Machine-learning estimates

ML-r²SCAN+U run on CuFe5S8 in Immm, #71 finished: shear modulus = 38.7 GPa
ML-r²SCAN+rVV10 with HSE06 band edges run on Pd2B (110) (Pnnm)/MgCN2 (01-12) (R-3m) contact (remark: this method failed a lab check) finished: electron barrier = 2.55 eV
ML-r²SCAN+rVV10 with HSE06 band edges run on Sb (0001) on a BeO (10−10) (wurtzite structure) substrate finished: electron barrier = 5.54 eV
ML-r2SCAN meta-GGA run on HfAl6CoSn4W in Amm2 finished: estimated band gap = 0.00 eV
ML-r2SCAN meta-GGA run on MoNbPd6 in P-6m2, #187 finished: bulk modulus = 219 GPa
ML-r2SCAN meta-GGA run on amorphous Sn0.49Ga0.26Si0.14Zn0.11O1.76 (remark: a learned potential made the glass) finished: static dielectric constant = 12.2
ML-HSE06 hybrid DFT run on Y3Al5S12 in Ia-3d, Al vacancy (remark: further charges may be stable) finished: transition level above valence band (0/-1) = 1.18 eV
ML-r2SCAN meta-GGA run on Tb3Au3Sb4 in I-43d, #220 finished: hole mass = 1.17 m_e
ML-r2SCAN meta-GGA run on AgCdF5 (1 1 0) in C2/c, #15 finished: ionization energy = 8.79 eV
ML-r2SCAN meta-GGA run on amorphous Hf0.76Ta0.11Zr0.07Si0.06O2.06 (remark: a learned potential made the glass) finished: static dielectric constant = 18.4
ML-HSE06 hybrid DFT run on MgScO(TaO4) in C2/c, #15, (1 1 -2)-oriented surface, from the bulk band edges finished: ionization energy = 8.35 eV
ML-r²SCAN with hybrid band edges run on interface between amorphous Nd0.7Si0.3O1.65 and 4H-SiC (remark: a learned potential made the glass; this method failed a lab check; 4f levels left out) finished: electron barrier = 1.04 eV
ML-r2SCAN meta-GGA run on Sr3Si18NiGe9Sb3 in P-6m2, #187 finished: shear modulus = 45.0 GPa
ML-r²SCAN+rVV10 run on Ta5Nb4 in I4/mmm, #139 finished: estimated band gap = 0.00 eV
ML-r2SCAN meta-GGA run on CaIn2 in R-3m, #166 finished: plasma energy in r2SCAN = 2.51 eV
ML-r2SCAN meta-GGA run on Ir3Ba gate on amorphous SiO2 (remark: a learned potential made the glass; this method failed a lab check) finished: effective work function = 3.03 eV
ML-r²SCAN with hybrid band edges run on amorphous Al0.5Hf0.5O1.27N0.32 on SiGe3 (remark: a learned potential made the glass; this method failed a lab check) finished: electron barrier = 2.03 eV
ML-r2SCAN meta-GGA run on NbN/Cd2SeTe (001) finished: interface energy = 0.21 J/m²
ML-HSE06 hybrid DFT run on Cs6Br5 in C2/m finished: estimated band gap = 0.00 eV
ML-HSE06 hybrid DFT run on K3Rb2V4Ge6Te20 in I4/m, #87 finished: estimated band gap = 0.43 eV
ML-HSE06 hybrid DFT run on Cs4CaBr6 in R-3c, #167 finished: estimated band gap = 5.56 eV
ML-HSE06 + spin-orbit coupling run on ZnSe/AlxGa1−xSb (x = 0.875) heterojunction, coherently strained to (001)-oriented In0.625Ga0.375As0.5625Sb0.4375 (remark: this method failed a lab check) finished: electron barrier from the first layer into the second = 0.94 eV
ML-r²SCAN+rVV10 run on VNiSb2As in Cm, #8 finished: shear modulus = 61 GPa
an ML model of the study of adsorption in HSE06 (starting from r²SCAN's structures) run on MgH2C3 in Pnma, (010) surface finished: adsorption energy of O by HSE06 = 1.69 eV
ML-r2SCAN meta-GGA run on Mg3AgAu2Ga3 in P42/m, #84 finished: bulk modulus = 79 GPa
ML-r2SCAN meta-GGA run on SrCd4O5 in Cmc21, (110) surface finished: ionization energy = 5.11 eV
ML-HSE06 hybrid DFT run on PS2 in C2, As on S's site (remark: further charges may be stable) finished: transition level above valence band (+1/0) = 0.71 eV
ML-r²SCAN+rVV10 with HSE06 band edges run on Th2N2Te (101) (I4/mmm) on an AlNbO4 (001) (C2/m) substrate, fit 2 finished: valence offset (film less substrate) = 4.15 eV
ML-r²SCAN+rVV10 with HSE06 band edges run on CaIn14Ge7S10 in C2/m, #12, Ge-on-S antisite defect (remark: further charges may be stable) finished: transition level above valence band (0/-1) = 0.26 eV
ML-r2SCAN meta-GGA run on Pt4AuZn3 in P4/mmm, #123 finished: bulk modulus = 199 GPa
ML-HSE06 hybrid DFT run on MgAl2SiN4 in I-42m, #121, substitutional P impurity at the Si site (remark: further charges may be stable) finished: transition level above valence band (+1/0) = 4.43 eV
ML-r2SCAN meta-GGA run on Y5AsPdSe5 in Pmna, #53 finished: plasma frequency = 1.11 eV